Crystal & Symmetry & Theory & Static dielectric constant \\
\hline
NdFe8Bi7W8O48 & P2/m, monoclinic & ML-HSE06 & 38.8 \\
CuB4O7 & Cmcm & ML-HSE06 & 7.3 \\
nickel ultraphosphate & Cm, no. 8 & ML-r²SCAN & 5.09 \\
Sm$_{2}$MgGeO$_{6}$ & Pmc2$_{1}$, no. 26 & ML-HSE06 & 14.3 \\
Bi$_{8}$V$_{7}$MoO$_{32}$ & C2, no. 5 & ML-r²SCAN & 37.6 \\
CaGd$_{2}$Y$_{2}$N$_{4}$O & I4/mmm, no. 139 & ML-r²SCAN & 73 \\
BaSrPdO$_{3}$ & Imm2, no. 44 & ML-r²SCAN & 15.7 \\
Ba2YSbO6 & Pban & ML-r²SCAN & 20.3 \\